Machine-learning estimates, not calculations

| Formula | Functional | Remark | Work of separation [J/m²] |
|---|---|---|---|
| Ru(0001) on LaInO3(010) (orthorhombic perovskite structure) | ML-predicted r2SCAN+rVV10 | this method failed a lab check: a work of adhesion's change between two substrates | 2.35 |